Learned estimates of DFT results (not calculations)

[ML-DFT-HSE06] MgSiO3 (magnesium metasilicate) [#15], O(i) defect (remark: further charges may be stable): ε(+/0) − E_v = 0.81 eV
[ML-DFT-r2SCAN] CuMoO3Br2 [#11], at a temperature of 300 K: lattice thermal conductivity κ_pure of isotopically pure material = 2.08 W/m-K